Approximate values from a learned model for real and hypothetical materials (not calculations):

At the ML-r2SCAN level, a neutral Se vacancy in MnHg4Te3Se2 (C2/m) (Se-rich) shows an E_f of 1.49 eV.

According to ML-r2SCAN, CaZr4Cu5 (P4/mmm) has a predicted E_gap of 0.00 eV.

According to ML-r2SCAN+rVV10, the (114) Ba2MgPt3Sb4 surface (P-4m2) has a surface formation energy of 0.82 J/m².

At the ML model of a calculation of effective masses (r2SCAN on HSE06's structure, without spin-orbit coupling) level, Mg4NiO5 (C2/m) shows an average effective mass of holes of 3.05 m_0.